crystal  symmetry  theory  remark  result
UBN  Cmmm  ML-r²SCAN  -  plasma frequency 1.8 eV
Al0.9375Ga0.0625As0.6875P0.3125/In0.375Al0.3125Ga0.3125P interface, pseudomorphic on GaAs(001)  -  ML-HSE06+SOC  this method failed a lab check  hole barrier from the first layer into the second 0.0 eV